Neural-network predictions for possibly hypothetical materials (not simulated directly).

When Ca₂LaAgPBr₅ [P3̄m1, #164] is calculated with ML-DFT-HSE06, the predicted bandgap energy is 2.41 eV.

When a (110)-oriented Lu₃InC surface [Pm3̄m, #221] is calculated with ML-DFT-r2SCAN, the surface energy γ is 1.67 J/m^2.

When a (102)-oriented AgCuInGaTe₄ surface [I4̄, #82] is calculated with ML-RPBE, the DFT-RPBE CO adsorption energy is -0.25 eV.

We ran ML-HSE06+D3 on V_S⁰ in Y₂Ba₃S₆ [C2/m, #12] (S-rich) and found that its ΔE_f is 4.72 eV.

We ran ML-DFT-r2SCAN on ordered Ba₂Zr₀.₅Ti₀.₅Be₄As₅ [P4/m, #83] and found that its Drude plasma frequency is 1.99 eV.

We ran ML-DFT-r2SCAN on Sc₃NiMo₂In₃ [P6̄2m, #189] and found that its resistivity ρ at 300 K is 74 micro-ohm cm.

We ran ML-DFT-r2SCAN on amorphous HfO₂ with a Ti₃Mn metal gate (remark: a learned potential made the glass) and found that its work of separation W_sep without relaxation is 3.86 J/m^2.

When Zn vacancy in Mg2Be2ZnS5 [P2/m] (in the growth that favours it most) is calculated with ML-r²SCAN with HSE06 band edges (remark: further charges may be stable), the formation energy ΔE_f with the Fermi level at the center of the bandgap is 0.26 eV.

When Se in dilute solid solution in Ag [P6₃/mmc, #194] is calculated with ML-DFT-r2SCAN, the ΔH_sol (elemental solute reference) is 0.10 eV.

When Sc₄SiSe₂S [P2/m, #10] is calculated with ML-DFT-r2SCAN, the rigidity modulus is 58 GPa.

We ran ML-r²SCAN, quasi-harmonic to first order on Mg₃Nb₃Mo₄B₂₀ [Imm2, #44] and found that its direction-averaged linear expansion coefficient α_L(300 K) computed with the r2SCAN functional is 5.8 ×10⁻⁶ K⁻¹.

We ran ML-DFT-r2SCAN on Ho₁₁Ta₅O₂₈ [C2/m, #12] and found that its hole mass is 4.1 mₑ.

When the interface of AlAs₁₋ₓPₓ (x = 0.5625) with In₀.₂₅Al₀.₇₅As₀.₅P₀.₅, coherently strained to (001)-oriented AlAs₀.₃₁₂₅P₀.₆₈₇₅ is calculated with ML-HSE06 with spin–orbit coupling (remark: this method failed a lab check), the valence band lineup (AlAs₀.₄₃₇₅P₀.₅₆₂₅ measured from In₀.₂₅Al₀.₇₅As₀.₅P₀.₅) is -0.30 eV.

We ran ML-r²SCAN+rVV10 on amorphous Sn55Al45 oxide (remark: a learned potential made the glass) and found that its Young's modulus is 149 GPa.

When Ti₂Ir₅Zn [Pbam, #55] is calculated with ML-DFT-r2SCAN, the Drude plasma frequency is 3.46 eV.

When Si_As in orthorhombic As₂O₅ is calculated with ML-r²SCAN with HSE06 band edges (remark: further charges may be stable), the acceptor level (-1/0) above E_v is 1.38 eV.

When the interface of GaAs₁₋ₓSbₓ (x = 0.6875) with AlAs₁₋ₓSbₓ (x = 0.4375), coherently strained to (001)-oriented GaSb is calculated with ML-HSE06 with spin–orbit coupling (remark: this method failed a lab check), the conduction band lineup (AlAs₀.₅₆₂₅Sb₀.₄₃₇₅ measured from GaAs₀.₃₁₂₅Sb₀.₆₈₇₅) is 0.42 eV.

We ran ML-r²SCAN+rVV10 on La₄Bi₂PSe [P2/m, #10] and found that its ΔH_f is -1.67 eV/atom.

When ML ZrNCl supported on Ag(111) is calculated with ML-r²SCAN+rVV10 with HSE06 band edges (remark: this method failed a lab check), the electron barrier height is 0.12 eV.

When PtO₂ [Pbca, #61] is calculated with ML-r²SCAN, quasi-harmonic to first order, the direction-averaged linear expansion coefficient α_L(300 K) computed with the r2SCAN functional is 4.2 ×10⁻⁶ K⁻¹.

We ran ML-DFT-HSE06 on C₂H₈ClNS [P2₁/c, #14] and found that its predicted bandgap energy is 5.65 eV.

When a FePt(001) (P4/mmm) contact to LiOH(001) (P4/nmm) is calculated with ML-r²SCAN+rVV10 with HSE06 band edges (remark: this method failed a lab check), the electron barrier height is 2.09 eV.

When amorphous Fe86B9Ca5 is calculated with ML-DFT-r2SCAN (remark: a learned potential made the glass; the modulus is about 15% above a fully relaxed glass's), the Young's modulus is 125 GPa.

We ran ML-DFT-r2SCAN on the Zn–Li antisite pair in LiZnVO₄ [Imma, #74] (charge: 0) and found that its E_f (close antisite pair) is 0.49 eV.